Machine-learning estimates, not calculations

Crystal & Case & Method & Remark & (1+/0) charge transition level above the VBM [eV] \\
\hline
beta-Ga₂O₃ & Y–Be complex (Y_{Ga}–Be_{Ga}) & surrogate HSE06 hybrid DFT & shallow levels aren't counted & 0.7 \\
Ge-I & I–Ga complex (I_{Ge}–Ga_{Ge}) & ML-predicted HSE06 hybrid DFT & shallow levels aren't counted & 0.61 \\